Wherever a method is named below, the value is a machine-learned estimate of what it would give, not a calculation or measurement. Some random noise has been added.

ML-estimated HSE06 puts the overall binding energy for a vacant site bordered by three Ge in substitutional positions in Si (remark: all defects neutral) at 1.3 eV.
With the ML-estimated HSE06 functional, the interstitial trapping energy for a vacant site bordered by one Mg in substitutional positions in germanium with an interstitial Cr atom attached (remark: all defects neutral) works out to 2.2 eV.
Method: ML-estimated HSE06; property: interstitial binding energy (relative to the existing neutral cluster and a distant neutral interstitial, positive if bound); structure: an interstitial Ru atom added to the Sb4V complex in Si; value: about 1.2 eV.
System: a single C interstitial bound to a dopant-vacancy complex of composition TeV in Si (Fd-3m); functional: ML-estimated HSE06; neutral-interstitial binding energy: about 4.9 eV.
Going by ML-estimated HSE06, the binding energy of the added interstitial for the Be2V cluster in germanium after capturing a single Nb interstitial (remark: all defects neutral) should be 2.7 eV.
Density functional theory with ML-estimated HSE06 puts the trapping energy (energy released when the neutral cluster binds one more neutral interstitial) for interstitial Ag trapped by a dopant-vacancy complex of composition P2V in silicon at 4.43 eV.
Density functional theory with ML-estimated HSE06 puts the complex binding energy (sum of the two neutral formation energies minus that of the neutral pair) for a complex of Ca occupying one Ge site and substitutional Si on the Ge site at nearest-neighbour separation in germanium at -0.04 eV.
For silicon containing Sn substituting for Si and vanadium substituting for Si as nearest neighbours, the association energy (energy released on pairing, with all species neutral) expected from ML-estimated HSE06 is 0.7 eV.
Entry for Ge (Fd-3m) containing interstitial Co attached to the ZnV cluster (remark: all defects neutral): ML-estimated HSE06 interstitial-to-cluster binding energy = 3.0 eV.
Within ML-estimated HSE06, the pair binding energy (neutral charge states, negative if unbound) for germanium with the Au-on-Ge substitution sitting right next to interstitial Zr comes to 2.07 eV.
The entry for Ge containing an interstitial Mo atom attached to a vacancy with three Zn on neighbouring lattice sites records the ML-estimated HSE06 incremental binding energy (separate cluster and interstitial minus the combined complex, all neutral) as 2.19 eV.
For a complex of substitutional W on the Ge site and the F-on-Si substitution at nearest-neighbour separation in SiGe, ordered as zinc blende (the real alloy is random), the ML-estimated HSE06 pair binding strength (energy by which the neutral pair lies below its separate neutral constituents) is 2.3 eV.
Evaluating the pair binding energy (energy of the isolated neutral defects minus that of the neutral pair) for interstitial Fe next to interstitial Au in Ge (Fd-3m) with ML-estimated HSE06 gives about 1.0 eV.
Method: ML-estimated HSE06; property: pairing energy (isolated neutral defects minus neutral pair, positive if bound); structure: SiGe, ordered as zinc blende (the real alloy is random) containing Nb on the Ge sublattice and the Nb_i defect as nearest neighbours; value: about 1.80 eV.
Note on the N_i defect added to the ZnV complex in Ge (Fd-3m): trap binding energy (last interstitial only, all species neutral, positive if trapped) with ML-estimated HSE06 is 3.8 eV.
Modelling germanium containing an interstitial Zr atom attached to a dopant-vacancy complex of composition Sb3V with ML-estimated HSE06, one finds that the trapping energy (energy released when the neutral cluster binds one more neutral interstitial) is 1.7 eV.
